Properties predicted by machine learning

compound & symmetry & case & theory & remark & result \\
\hline
junction between β-Al1.25In0.25Ga0.5O3 and β-(InxGa1−x)2O3 (x = 0.375) (substrate: β-Al0.75Ga1.25O3(001)) & - & - & an ML model of a dielectric-dependent hybrid + spin-orbit coupling & this method failed a lab check & conduction band offset ΔEc (positive if lower in β-Al1.25In0.25Ga0.5O3) -1.25 eV \\
BaCa2F6 & P-31m & - & ML-r2SCAN+U & without LO-TO splitting & top zone-centre optical mode 419 cm^-1 \\
melt-quenched amorphous Al0.46Ga0.43Ge0.11O1.555 & - & - & ML-r2SCAN & a learned potential made the glass & static relative permittivity 9.8 \\
tetragonal copper magnesium oxide Cu2MgO4 & #88 & C incorporated on the O sublattice & ML-HSE06 & further charges may be stable & transition level ε(+/0) measured from the VBM 1.71 eV \\
Al(111) on IrO2(101) (rutile structure) & - & - & ML-r2SCAN+rVV10 & this method failed a lab check & ideal work of separation (W_sep) 3.87 J/m2 \\
Zr0.6Ca0.4O1.6/4H-SiC insulator-semiconductor interface & - & - & ML-r2SCAN with hybrid band edges & a learned potential made the glass; this method failed a lab check & conduction band offset ΔEc (positive if lower in 4H-SiC) 0.25 eV \\
I4/mmm SnF4(001) deposited on Pnma Ca2Ge(100) & - & - & ML-r2SCAN+rVV10 & this method failed a lab check & separation work 2.61 J/m2 \\
(0 1 0) orthorhombic lithium barium germanide Li2BaGe surface & #59 & - & ML-r2SCAN & - & E_vac − EF 2.33 eV \\